Predictions of a model fitted to DFT for materials that may not exist (not calculations)

## cubic GaSb(100)/orthorhombic KAuO2(010) heterojunction
ML-r2SCAN+rVV10 with HSE06 band edges results
VBM of the film relative to the substrate: 1.34 eV

## TiO2(100) [P42/mnm]/orthorhombic YScO3(001) heterojunction
ML-r2SCAN+rVV10 with HSE06 band edges results
VBM of the film relative to the substrate: 0.48 eV

## I-42d MgGeAs2(001) on Immm CsS(011)
ML-r2SCAN+rVV10 with HSE06 band edges results
VBM of the film relative to the substrate: 0.19 eV

## cubic CuBr(110)/rhombohedral BaTiO3(11-20) heterojunction, fit 2
ML-r2SCAN+rVV10 with HSE06 band edges results
VBM of the film relative to the substrate: 2.25 eV

## tetragonal LaSF(101)/cubic Ca3SnO(110) heterojunction
ML-r2SCAN+rVV10 with HSE06 band edges results
VBM of the film relative to the substrate: -3.25 eV

## cubic PbTe(100)/orthorhombic Na2PtO2(001) heterojunction
ML-r2SCAN+rVV10 with HSE06 band edges results
VBM of the film relative to the substrate: -0.12 eV

## tetragonal ZnGeP2(110)/cubic BaSnO3(100) heterojunction
ML-r2SCAN+rVV10 with HSE06 band edges results
VBM of the film relative to the substrate: 2.08 eV

## rhombohedral BaTiO3(11-20)/trigonal BaMg2Sb2(0001) heterojunction, fit 2
ML-r2SCAN+rVV10 with HSE06 band edges results
VBM of the film relative to the substrate: -3.53 eV

## cubic SrS(100)/cubic BaF2(110) heterojunction
ML-r2SCAN+rVV10 with HSE06 band edges results
VBM of the film relative to the substrate: 4.71 eV

## Ibam SiSe2(100) on F-43m GaSb(110)
ML-r2SCAN+rVV10 with HSE06 band edges results
VBM of the film relative to the substrate: -1.85 eV

## cubic BeS(110)/monoclinic V2O5(001) heterojunction
ML-r2SCAN+rVV10 with HSE06 band edges results
VBM of the film relative to the substrate: 1.96 eV

## orthorhombic Sr3GeO(010)/InSe(0001) [P63/mmc] heterojunction
ML-r2SCAN+rVV10 with HSE06 band edges results
VBM of the film relative to the substrate: 1.28 eV